Estimates for ideal, clean interfaces

| Formula | Method | Work of separation per unit area [J m-2] |
|---|---|---|
| I4/mcm CoSn2(100) on Fm-3m HfC(100) | ML-predicted r2SCAN+rVV10 | 1.47 |